Estimates for ideal, clean interfaces

* La2BiO2 (103) [I4/mmm] covered by TiRe (100) [Pm-3m]: ML-predicted r2SCAN+rVV10 work of separation 2.2 J/m²
* Hf3Ge2 (110) [P4/mbm] covered by Cu (100) [Fm-3m]: ML-predicted r2SCAN+rVV10 work of separation 3.6 J/m²